ML-HSE predicts that triclinic C12H30Cl2N2NiO6 (010) [P-1] (from the bulk band edges) has a VBM depth below vacuum of 6.26 eV.